At the ML-GW (G0W0 from r2SCAN) level, diboron triselenide (B2Se3) (#12) shows a predicted band gap Eg of 2.56 eV.
According to ML-HSE06, BaCa7In4O12F4 (Cm) has a predicted band gap Eg of 3.86 eV.
At the ML-HSE06 level, LiBe2Zn2P3 (C2/c) shows a predicted band gap Eg of 1.45 eV.
At the ML-HSE06 level, LuFe7P8O32 (#1) shows a predicted band gap Eg of 4.41 eV.